Estimates, from a fitted model

Columns: ML-estimated band-gap energy [eV]; ML-estimated volume per atom [Å³]; ML-estimated melting temperature T_m [K]; ML-estimated bulk modulus K [GPa]
P5Ge3S, 1.7 21.4 926 28
RbKI2, 5.7 47.0 861 11
Al₀.₆₄B₀.₃₆N, 5.9 9.16 1987 230
CsPb₂Cl₁.₁₉Br₃.₈₁, 3.8 33.1 722 14
BaCa0.86Sr1.14NiO5, 1.3 14.20 1697 100
Na₂HgSnS₄, 2.4 26.1 990 27
Li₀.₀₀₉₂Na₀.₀₀₀₈Bi₂Te₂Se, 0.27 32.3 874 39
orthorhombic La₄Fe(AsS₅)₂ (#57), 1.3 22.7 1442 60